{"formula": "Cu2P2O7", "sg": "C2/c", "xc": "ML-GW (G0W0 from r2SCAN)", "predicted E_gap [eV]": 3.8}
{"formula": "monoclinic La₃ScS₁₂", "sg": "P2₁", "xc": "ML-r2SCAN+rVV10", "heat of formation [eV/atom]": -1.6}